According to ML-r2SCAN meta-GGA, the (0001) surface of InHf<sub>4</sub>N<sub>3</sub> (P6<sub>3</sub>/mmc, hexagonal) has a specific surface energy of 1.91 J/m2.

According to ML-DFT-LDA, the (041) surface of TiAu5 (Cmcm) has a specific surface energy of 1.39 J/m2.